compound & functional & remark & result \\
\hline
LaLuO3/Ba0.5Sr0.5HfO3 heterostructure, (001) orientation, at the in-plane lattice constant of BaSnO3 & an ML model of a dielectric-dependent hybrid+SOC & this method failed a lab check & CBM of Ba0.5Sr0.5HfO3 relative to LaLuO3 -1.35 eV \\
SrTiO3/Ba0.5Sr0.5Hf0.5Ge0.5O3 heterostructure, (001) orientation, at the in-plane lattice constant of Ba0.5Ca0.5Sn0.75Ti0.25O3 & an ML model of a dielectric-dependent hybrid+SOC & this method failed a lab check & CBM of Ba0.5Sr0.5Hf0.5Ge0.5O3 relative to SrTiO3 2.70 eV \\